According to ML-DFT-r2SCAN, Zn in Rh at 600 K has a free energy of segregation to grain boundaries of -0.2 eV. At the ML-r2SCAN on a learned potential's paths level, vacancy-mediated nitrogen self-diffusion in ZrSc₃ON₃ (space group Pm3̄m) (path: the easiest) shows a migration barrier of 3.7 eV. At the ML-DFT-r2SCAN level, the (101) surface of RhF3 (space group P41212) (from the bulk band edges) shows an ionization energy of 7.6 eV. According to ML-r2SCAN with HSE06 band edges, a zinc vacancy defect (VZn) in Zn₃Li₅NaS₆ (space group P31m) (remark: further charges may be stable) has a transition level above valence band (0/-1) of 0.9 eV. According to ML-DFT-r2SCAN, Sn₂Pd₃Ta₃ (space group Pmm2) has a bulk modulus of 179 GPa. At the ML-HSE06+SOC level, In0.5625Al0.4375P/In0.875Al0.125As on InP(001) (remark: this method failed a lab check) shows an electron barrier from the first layer into the second of -0.7 eV. According to ML-r2SCAN, quasi-harmonic to first order, YZr₃B (space group Pm3̄m) has a mean linear thermal expansion at 300 K by r2SCAN of 6 10⁻⁶/K. At the ML-DFT-r2SCAN level, YGe₂N₃ (space group Cmce) shows a static dielectric constant of 17. At the ML-DFT-r2SCAN level, the (010) surface plane of BaCl₂·2H₂O (space group P2₁/c) shows a surface energy of 0.3 J/m2. According to ML-r2SCAN+rVV10 with HSE06 band edges, Sr on Ag's site in Ag3NbS4 (space group P-43m) (in the growth that favours it most) (remark: further charges may be stable) has a formation energy with Fermi level in mid gap of 2.1 eV. According to ML-r2SCAN+rVV10, 61ZnO-18TiO₂-12SnO₂-9SiO₂ glass (mol%) (remark: a learned potential made the glass) has a formation energy of -2.1 eV/atom. At the ML-DFT-PBEsol level, NiPdZn2 (space group I-43d) shows a bulk modulus of 168 GPa.